Estimated by a model fitted to DFT

With ML-predicted r²SCAN+rVV10, we obtain for cubic Nb₃Sn(110) on cubic HfPdSn(110) (remark: this method failed a lab check: work of separation) a W_sep of 3.8 J/m2.